Sr2Ga4Ni3Pt3 (Cmmm) by ML-r²SCAN -> optical absorption per unit volume of a small spherical particle in water between 700 and 1350 nm 5.2 μm²/μm³
LiLa2TaS6 (R-3) by ML-r2SCAN shifted to the HSE06 gap -> photon energy hν at the 1 per micron onset of direct absorption 2.0 eV
hexagonal InGaO3(0001)/cubic Rb2Te(111) stack by ML-r2SCAN+rVV10 with HSE06 band edges -> CBO (InGaO3 relative to Rb2Te) -2.4 eV
CsUNpO6 (Imma) by ML-r²SCAN -> energy of the next same-spin conduction band above the lowest conduction band 0.0 eV
NaTm(SO4)2 (P-1) by ML-r²SCAN (remark: 4f levels left out) -> estimated volume deformation potential of the minimum direct band gap -3.0 eV
Ti5Al4 (P6_3/mcm) by ML-r²SCAN -> reflectance at 633 nm 55 %
B8As7N (R-3m) by ML-r²SCAN -> elastic stiffness constant C33 302 GPa
La5BiTi4Se17 (Pnnm) by ML-DD-r2SCANH with spin-orbit coupling -> difference between the lowest direct and fundamental band gaps (E_dir − Eg) in DD-r2SCANH 0.03 eV